Estimates for ideal, clean interfaces

When NaCl-type ThGe(100) on top of TaN(101̄0) [P6̄m2] is calculated with ML-r2SCAN+rVV10, the work of separation is 1.75 J/m².
We ran ML-r2SCAN+rVV10 on cubic Ir(100) on top of tetragonal Mo₂B(001) and found that its work of separation is 7.02 J/m².
When orthorhombic NaAlF₄(010) on top of orthorhombic BaI₂(101) is calculated with ML-r2SCAN+rVV10, the work of separation is 0.29 J/m².
We ran ML-r2SCAN+rVV10 on fcc Pd(100) on top of cubic YbHg(110) and found that its work of separation is 3.51 J/m².
We ran ML-r2SCAN+rVV10 on tetragonal TiGa₃(101) on top of tetragonal MnPd(110) and found that its work of separation is 3.1 J/m².
When cubic LaTe(100) on top of orthorhombic KAs(001) is calculated with ML-r2SCAN+rVV10 (remark: this method failed a lab check: work of separation), the work of separation is 0.42 J/m².
When the Bi(0001)/PbO(001) interface is calculated with ML-r2SCAN+rVV10 (remark: this method failed a lab check: a work of adhesion's change between two substrates), the work of separation is 0.31 J/m².
We ran ML-r2SCAN+rVV10 on F-43m AlSb(110) on F-43m BP(110) and found that its work of separation is 1.31 J/m².
When Pmmn RuB2(110) on P-4m2 Ga2AsP(112) [zincblende (110)] is calculated with ML-r2SCAN+rVV10 (remark: this method failed a lab check: work of separation), the work of separation is 2.12 J/m².
When the CuZn(110)/NaF(001) interface is calculated with ML-r2SCAN+rVV10 (remark: this method failed a lab check: a work of adhesion's change between two substrates), the work of separation is 0.36 J/m².
When Pnma MoGe2(101) on P-6m2 ZrTe(11-20) is calculated with ML-r2SCAN+rVV10, the work of separation is 1.93 J/m².
We ran ML-r2SCAN+rVV10 on the Tl(0001)/B-terminated MgB₂(0001) interface (remark: this method has passed no lab check, and failed one on pairs that react) and found that its work of separation is 1.94 J/m².
We ran ML-r2SCAN+rVV10 on monoclinic Hf₂Te(100) on top of cubic Nb₃Sn(111) and found that its work of separation is 2.31 J/m².
We ran ML-r2SCAN+rVV10 on hexagonal Mg(0001) on top of defect chalcopyrite ZnAl₂Se₄(100) (remark: this method failed a lab check: work of separation) and found that its work of separation is 0.52 J/m².
We ran ML-r2SCAN+rVV10 on P42/mnm GeO2(100) on I-4m2 KGa3(112) and found that its work of separation is 0.74 J/m².
We ran ML-r2SCAN+rVV10 on rhombohedral TiNb₃O₆(101̄1) on top of tetragonal CuInS₂(110) and found that its work of separation is 1 J/m².